Surrogate-model predictions

1. Fm-3m NbN(100) on R-3m RbHoS2(11-20): ML-estimated r2SCAN+rVV10 (remark: this method failed a lab check: work of separation) work of separation 0.83 J/m²
2. hexagonal BaAg5 (11-21)/orthorhombic Pb3O4 (100): ML-estimated r2SCAN+rVV10 (remark: this method failed a lab check: work of separation) work of separation 1.22 J/m²
3. P4/mbm V3B2(110) on Pca21 HfO2(110): ML-estimated r2SCAN+rVV10 (remark: this method failed a lab check: work of separation) work of separation 2.82 J/m²
4. Al3Sc (111) coating on BaF2 (111): ML-estimated r2SCAN+rVV10 (remark: this method failed a lab check: a work of adhesion's change between two substrates) work of separation 0.55 J/m²
5. Pt (111) coating on LaPO4 (001): ML-estimated r2SCAN+rVV10 (remark: this method failed a lab check: a work of adhesion's change between two substrates) work of separation 0.87 J/m²
6. tetragonal NbAs (001)/cubic LaS (100): ML-estimated r2SCAN+rVV10 work of separation 2.16 J/m²
7. bcc Na (100)/orthorhombic SiSe2 (110): ML-estimated r2SCAN+rVV10 (remark: this method failed a lab check: work of separation) work of separation 0.89 J/m²
8. tetragonal Zr2Ni (101)/rhombohedral B6As (10-11): ML-estimated r2SCAN+rVV10 (remark: this method failed a lab check: work of separation) work of separation 5.52 J/m²
9. C2/c Cu6Sn5(100) on Fm-3m Pd(111): ML-estimated r2SCAN+rVV10 work of separation 3.25 J/m²
10. tetragonal Nb3B2 (110)/cubic TmMg (110): ML-estimated r2SCAN+rVV10 work of separation 3.58 J/m²
11. tetragonal InGaSb2 (001) [zincblende (100)]/spinel ZnRh2O4 (100): ML-estimated r2SCAN+rVV10 work of separation 2.23 J/m²
12. tetragonal Ti5Si4 (001)/fcc Al (111): ML-estimated r2SCAN+rVV10 work of separation 2.86 J/m²